Properties predicted by machine learning for materials that may not exist:

According to ML-DFT-r2SCAN, Pd2As on GaAs(001) has an interface energy of 0.7 J/m².
According to ML-DFT-r2SCAN, AlGaN₂ (0001) with a HfRh₃ overlayer has an interface energy of 1.4 J/m².
At the ML-DFT-r2SCAN level, NbC on GaN(0001) shows an interface energy of -0.1 J/m².
According to ML-DFT-r2SCAN, CdTe (001) with a Ti₅Si₃ overlayer has an interface energy of 0.7 J/m².
According to ML-DFT-r2SCAN, ScNi on CdZnTe2(001) has an interface energy of -0.2 J/m².
At the ML-DFT-r2SCAN level, AlSb (110) with a Nb₃Pb overlayer shows an interface energy of 0.7 J/m².
According to ML-DFT-r2SCAN, TaNi2 on ZnTe(001) has an interface energy of 1.3 J/m².
At the ML-DFT-r2SCAN level, YIn3 on Si(111), with segregated In shows an interface energy of 0.6 J/m².